Output of a DFT surrogate for real and hypothetical materials (not first-principles results)

According to ML-r2SCAN with HSE06 band edges, P incorporated on the Si sublattice (P_Si) in zinc silicon diarsenide (space group I-42d) (in the growth that favours it most) (remark: further charges may be stable) has a ΔE_f(q = 0) with the Fermi energy at the VBM of 1.56 eV.